Predictions of a model fitted to DFT (not simulated directly)

crystal, functional, interface energy [J/m²]
RhIn deposited on GaAs (110), ML-r²SCAN, 0.82
Ni deposited on F-terminated diamond (001), ML-r²SCAN, -1.75
Ti2AlN deposited on AlSb (110), ML-r²SCAN, 0.44
ZrNi2Ga deposited on InGaP2 (110), ML-r²SCAN, 0.15
OsO2 on N-terminated diamond(110), ML-r²SCAN, 2.98
LuB2 deposited on InGaAs2 (110), ML-r²SCAN, 0.86
NiSi deposited on GaAs (001), ML-r²SCAN, 1.41
LaCu2 deposited on Ge (111), ML-r²SCAN, -1.10
Ta2B deposited on ZnS (001), ML-r²SCAN, 1.13
Hf2Si deposited on AlSb (001), ML-r²SCAN, 1.02
LaSi deposited on CdS (0001), ML-r²SCAN, -2.05
Hf2Cu deposited on InAs (001), ML-r²SCAN, -0.19
NbSi2 on GaN(10-10), ML-r²SCAN, 1.91
Hf4CuSi4 deposited on InP (001), ML-r²SCAN, 0.29
LaIr2 on SiGe(110), ML-r²SCAN, -0.06
NbC deposited on ZnS (110), ML-r²SCAN, 0.51